According to ML-DFT-r2SCAN, Br2InNO9 [P-1] has a conduction-band effective mass of 2.62 m_e.
According to ML-DFT-r2SCAN, the (010) surface of BaRh10As6 [Pnma] has a H adsorption energy (r2SCAN) of -0.71 eV.
At the ML-r2SCAN+rVV10 level, the Nb(110)–RuSi(110) interface (remark: this method failed a lab check) shows a W_sep of 4.43 J/m2.
According to ML-r2SCAN+rVV10, Br4I2PdTl2 [C2/m] has a hole effective mass of 0.85 m_e.
At the ML-r2SCAN+U level, Mn2Ni6O18PbTe3 [P63/m] (at 300 K) shows an isotopically pure lattice thermal conductivity of 2.87 W/(m K).
At the ML-DFT-r2SCAN level, Fe2Lu5Sb [I4/mcm] shows an unscreened plasma frequency of 1.99 eV.
At the ML-DFT-r2SCAN level, SrAg2Zn3 [P6/mmm] shows an electrical resistivity at 300 K of 16.2 μΩ-cm.
At the ML-r2SCAN+rVV10 level, Td-WTe2/single-layer WSi2N4 shows a work of adhesion W_adh for rigid separation of 0.27 J/m2.
According to ML-DFT-HSE06, SnMg7Zn56O64 [Cm] has a predicted E_gap of 1.29 eV.
According to ML-DFT-HSE06, MnGa2MoO8 [Cmmm] has a predicted E_gap of 1.81 eV.
At the ML-r2SCAN+rVV10 level, C6H15BaO13P3 [P-1] shows a hole effective mass of 13.0 m_e.
According to ML-r2SCAN+rVV10, GeO4Sn2 [P21/c] has a predicted E_gap of 2.20 eV.
At the ML-DFT-r2SCAN level, AsFeNi5 [P4/mmm] (remark: without LO-TO splitting) shows a highest phonon wavenumber at q = 0 (without LO–TO splitting) of 317 cm^-1.
At the ML-r2SCAN with HSE06 band edges level, a chlorine-on-oxygen substitution in Ag2FO3P [C2/c] (remark: further charges may be stable) shows a (+1/0) CTL above the VBM of 2.08 eV.
According to ML-DFT-r2SCAN, the Mg4NSc2 (10-12) surface [P-3m1] has a work function Φ of 3.48 eV.
According to ML-DFT-r2SCAN, HInO2 [Pnma] has a hole effective mass of 3.4 m_e.